Estimates for ideal, clean interfaces

{"compound": "rutile-type IrO2 (101) on an orthorhombic perovskite SrNbO3 (010) substrate", "method": "ML-predicted r²SCAN+rVV10", "work of separation [J/m2]": 3.1}
{"compound": "L12 PaIr3 (111) on a trigonal Se (10-10) substrate", "method": "ML-predicted r²SCAN+rVV10", "remark": "this method failed a lab check: work of separation", "work of separation [J/m2]": 2.6}
{"compound": "F-43m InP(110) on P42/mnm MnF2(100)", "method": "ML-predicted r²SCAN+rVV10", "work of separation [J/m2]": 0.5}
{"compound": "cubic VN (100) on a tetragonal Rb2CaH4 (001) substrate", "method": "ML-predicted r²SCAN+rVV10", "remark": "this method failed a lab check: work of separation", "work of separation [J/m2]": 0.5}
{"compound": "Pb (111)/NiSi2 (110) interface", "method": "ML-predicted r²SCAN+rVV10", "remark": "this method has passed no lab check, and failed one on pairs that react", "work of separation [J/m2]": 1.2}
{"compound": "D0a Cu3Al (100) on a cubic LaNi2 (111) substrate", "method": "ML-predicted r²SCAN+rVV10", "work of separation [J/m2]": 2.7}
{"compound": "Pm-3n V3Sn(110) on P3121 GeO2(10-11)", "method": "ML-predicted r²SCAN+rVV10", "remark": "this method failed a lab check: work of separation", "work of separation [J/m2]": 3.8}
{"compound": "AlB2-type ThNi2 (10-10) on a tetragonal Co2B (110) substrate", "method": "ML-predicted r²SCAN+rVV10", "work of separation [J/m2]": 4.6}
{"compound": "face-centered cubic Pb (111) on a FeSi-type PdGa (111) substrate", "method": "ML-predicted r²SCAN+rVV10", "work of separation [J/m2]": 2.1}
{"compound": "I-42m Cu2CdSiTe4(110) on F-43m CuI(110)", "method": "ML-predicted r²SCAN+rVV10", "work of separation [J/m2]": 0.5}
{"compound": "trigonal Ti2O (01-11) on an orthorhombic BaCO3 (100) substrate", "method": "ML-predicted r²SCAN+rVV10", "remark": "this method failed a lab check: work of separation", "work of separation [J/m2]": 1.2}
{"compound": "P-3m1 CaMg2As2(10-11) on P4/nmm LaOBr(001)", "method": "ML-predicted r²SCAN+rVV10", "work of separation [J/m2]": 0.4}
{"compound": "cubic CsAu (110) on a cubic pyrochlore Ca2Nb2O7 (110) substrate", "method": "ML-predicted r²SCAN+rVV10", "work of separation [J/m2]": 0.6}
{"compound": "CsCl-type TiRe (110) on an orthorhombic Ba5Sb4 (201) substrate", "method": "ML-predicted r²SCAN+rVV10", "remark": "this method failed a lab check: work of separation", "work of separation [J/m2]": 2.2}
{"compound": "Tl (0001)/MoB (110) interface", "method": "ML-predicted r²SCAN+rVV10", "remark": "this method has passed no lab check, and failed one on pairs that react", "work of separation [J/m2]": 1.6}
{"compound": "hexagonal Ta2AlC (0001) on a rhombohedral MoB2 (10-14) substrate", "method": "ML-predicted r²SCAN+rVV10", "work of separation [J/m2]": 5.1}
{"compound": "Im-3m Fe(100) on Pm-3m TaIr3(111)", "method": "ML-predicted r²SCAN+rVV10", "work of separation [J/m2]": 4.6}
{"compound": "α-Al (100) on a kesterite-type Cu2ZnGeTe4 (001) substrate", "method": "ML-predicted r²SCAN+rVV10", "remark": "this method failed a lab check: work of separation", "work of separation [J/m2]": 1.1}
{"compound": "tetragonal MoO2 (001) on an orthorhombic Ca2Sn (100) substrate", "method": "ML-predicted r²SCAN+rVV10", "remark": "this method failed a lab check: work of separation", "work of separation [J/m2]": 1.8}
{"compound": "Fm-3m TiN(100) on R-3m KErS2(10-11)", "method": "ML-predicted r²SCAN+rVV10", "remark": "this method failed a lab check: work of separation", "work of separation [J/m2]": 0.5}
{"compound": "H-phase Ti2AlN (0001) on an orthorhombic Sc2Se3 (001) substrate", "method": "ML-predicted r²SCAN+rVV10", "remark": "this method failed a lab check: work of separation", "work of separation [J/m2]": 2}
{"compound": "orthorhombic ZnAs (001) on a tetragonal ZnF2 (101) substrate", "method": "ML-predicted r²SCAN+rVV10", "work of separation [J/m2]": 0.7}
{"compound": "Pn-3m SiC2N4(111) on P-3m1 CaO2H2(0001)", "method": "ML-predicted r²SCAN+rVV10", "work of separation [J/m2]": 0.9}
{"compound": "orthorhombic Ag3Sn (100) on a cubic InAs (110) substrate", "method": "ML-predicted r²SCAN+rVV10", "remark": "this method failed a lab check: work of separation", "work of separation [J/m2]": 1}